ML-PBEsol+U predicts that TiSnMoO6 [P42nm] has a piezoelectric voltage constant g$_{33}$ maximized over crystal orientation of 4 mV m/N.